At the ML-r2SCAN level, Zr3EuNiBi5 (P21/m, No. 11) shows a plasmonic figure of merit −ε′/ε″ at 633 nm of 0.00.
At the ML-r2SCAN level, Mg6Au2Al (Immm, No. 71) shows a plasmonic figure of merit −ε′/ε″ at 633 nm of 1.57.
At the ML-r2SCAN level, Ga2Al (P-3m1) shows a plasmonic figure of merit −ε′/ε″ at 633 nm of 2.70.
At the ML-r2SCAN+rVV10 level, Pt2Bi2S (Pmna, No. 53) shows a plasmonic figure of merit −ε′/ε″ at 633 nm of 0.03.
At the ML-r2SCAN level, CuAg8Ga2 (C2/m) shows a plasmonic figure of merit −ε′/ε″ at 633 nm of 1.71.
At the ML-r2SCAN level, K2Sc2LaGa (Pmc21) shows a plasmonic figure of merit −ε′/ε″ at 633 nm of 0.29.
According to ML-r2SCAN, Zr4CuAl (I422, No. 97) has a plasmonic figure of merit −ε′/ε″ at 633 nm of 0.27.
At the ML-r2SCAN level, MgRhIr2 (P4/mmm, No. 123) shows a plasmonic figure of merit −ε′/ε″ at 633 nm of 0.86.